- Pd(111) on Sn-terminated orthorhombic perovskite-structured SrSnO3(010): ML-r2SCAN+rVV10 with HSE06 band edges electron barrier 1.51 eV
- Pt(001) on orthorhombic perovskite-structured YAlO3(001): ML-r2SCAN+rVV10 with HSE06 band edges electron barrier 4.24 eV
- Pd(111) on K2NiF4-structured Sr2TiO4(001): ML-r2SCAN+rVV10 with HSE06 band edges electron barrier 1.48 eV
- Sb(0001) on valentinite-structured Sb2O3(100): ML-r2SCAN+rVV10 with HSE06 band edges electron barrier 1.55 eV
- Cu(001) on fluorite-structured CdF2(111): ML-r2SCAN+rVV10 with HSE06 band edges electron barrier 0.42 eV
- W(110) on GeO2(110) (rutile type): ML-r2SCAN+rVV10 with HSE06 band edges electron barrier 0.77 eV
- Pd(001) on litharge-structured PbO(001): ML-r2SCAN+rVV10 with HSE06 band edges electron barrier 0.94 eV
- Ir(111) on In2O3(110) (bixbyite type): ML-r2SCAN+rVV10 with HSE06 band edges electron barrier 0.13 eV
- Ir(111) on spinel-structured MgGa2O4(001): ML-r2SCAN+rVV10 with HSE06 band edges electron barrier 2.08 eV
- Rh(111) on rutile-structured SnO2(100): ML-r2SCAN+rVV10 with HSE06 band edges electron barrier 0.20 eV
- Ni(111) on X2 oxyorthosilicate-structured Y2SiO5(−111): ML-r2SCAN+rVV10 with HSE06 band edges electron barrier 3.06 eV
- Pb(001) on CaF2(111) (fluorite structure): ML-r2SCAN+rVV10 with HSE06 band edges electron barrier 3.69 eV